Machine-learning estimates, not calculations

ML-estimated r2SCAN+rVV10 run on P63/mmc NbSe2(0001) on Cmcm AgCuS(110) (remark: this method failed a lab check: work of separation) finished: work of separation per unit area = 0.65 J/m²
ML-estimated r2SCAN+rVV10 run on Co2MnGa (110) [Fm-3m] with a Co (110) [Fm-3m] overlayer finished: work of separation per unit area = 4.56 J/m²
ML-estimated r2SCAN+rVV10 run on MnTiO3 (0001) [R-3] with an YSi (010) [Cmcm] overlayer (remark: this method failed a lab check: work of separation) finished: work of separation per unit area = 2.11 J/m²
ML-estimated r2SCAN+rVV10 run on Na (110) in contact with ReB2 (11−20) (remark: this method has passed no lab check, and failed one on pairs that react) finished: interface separation energy = 1.83 J/m²
ML-estimated r2SCAN+rVV10 run on Pbcn FeAl3Si2(001) on P4/mmm TiAl(001) finished: work of separation per unit area = 4.07 J/m²
ML-estimated r2SCAN+rVV10 run on GaF3 (10-14) [R-3c] with a Mo3B2 (201) [P4/mbm] overlayer (remark: this method failed a lab check: work of separation) finished: work of separation per unit area = 1.52 J/m²
ML-estimated r2SCAN+rVV10 run on Pb (111) in contact with N-terminated Ti3AlN (001) (remark: this method has passed no lab check, and failed one on pairs that react) finished: interface separation energy = 1.41 J/m²
ML-estimated r2SCAN+rVV10 run on Lu (10-10) [P6_3/mmc] with a Nb3Te (100) [Pm-3n] overlayer finished: work of separation per unit area = 3.39 J/m²
ML-estimated r2SCAN+rVV10 run on I4/mcm Mo2B(001) on Fm-3m ScSe(100) finished: work of separation per unit area = 2.2 J/m²
ML-estimated r2SCAN+rVV10 run on Sb2Te (0001) [P-3m1] with a CuAl2 (110) [I4/mcm] overlayer finished: work of separation per unit area = 0.86 J/m²
ML-estimated r2SCAN+rVV10 run on Im-3m Nb(111) on P2/c InTaO4(010) (remark: this method failed a lab check: work of separation) finished: work of separation per unit area = 2.73 J/m²
ML-estimated r2SCAN+rVV10 run on Fm-3m Cu(100) on I4/mcm CuAl2(110) finished: work of separation per unit area = 3.04 J/m²
ML-estimated r2SCAN+rVV10 run on ZrO2 (001) [P4_2/nmc] with a Sr3SnO (100) [Pm-3m] overlayer (remark: this method failed a lab check: work of separation) finished: work of separation per unit area = 1.78 J/m²
ML-estimated r2SCAN+rVV10 run on MoGe2 (101) [Pnma] with a Pt2Ge (10-10) [P-62m] overlayer finished: work of separation per unit area = 3.26 J/m²
ML-estimated r2SCAN+rVV10 run on In2Ge2O7 (110) [C2/m] with a PdHg (101) [P4/mmm] overlayer (remark: this method failed a lab check: work of separation) finished: work of separation per unit area = 0.78 J/m²
ML-estimated r2SCAN+rVV10 run on KLaS2 (10-14) [R-3m] with a LaPd3 (110) [Pm-3m] overlayer (remark: this method failed a lab check: work of separation) finished: work of separation per unit area = 1.38 J/m²
ML-estimated r2SCAN+rVV10 run on Rh2O3 (100) [Pbcn] with a TiO2 (112) [I4_1/amd] overlayer finished: work of separation per unit area = 2.03 J/m²
ML-estimated r2SCAN+rVV10 run on AlGaAs2 (100) [P-4m2] [zincblende (110)] with a BaO (100) [Fm-3m] overlayer finished: work of separation per unit area = 0.99 J/m²
ML-estimated r2SCAN+rVV10 run on Ir3Si (101) [I4/mcm] with a Ni3N (0001) [P6_322] overlayer finished: work of separation per unit area = 4.98 J/m²
ML-estimated r2SCAN+rVV10 run on Mg2Si (110) [Fm-3m] with a CuGaS2 (110) [I-42d] overlayer finished: work of separation per unit area = 1.04 J/m²
ML-estimated r2SCAN+rVV10 run on Zr(0001) on MoN(10−10) (δ-MoN structure) (remark: this method has passed no lab check, and failed one on pairs that react) finished: interface separation energy = 4.18 J/m²
ML-estimated r2SCAN+rVV10 run on Ag (001) in contact with N-terminated Ti3AlN (001) (remark: this method has passed no lab check, and failed one on pairs that react) finished: interface separation energy = 1.89 J/m²
ML-estimated r2SCAN+rVV10 run on NaN3 (11-20) [R-3m] with a Cu2HgSiS4 (010) [Pmn2_1] overlayer finished: work of separation per unit area = 0.29 J/m²
ML-estimated r2SCAN+rVV10 run on GeO2 (101) [P4_2/mnm] with a ZrNi3 (10-10) [P6_3/mmc] overlayer (remark: this method failed a lab check: work of separation) finished: work of separation per unit area = 2.83 J/m²